Estimated by a model fitted to DFT

When P63/mmc Cd(10-11) on P6/mmm AlB2(0001) is calculated with surrogate r2SCAN+rVV10, the ideal work of separation (W_sep) is 1.45 J/m2.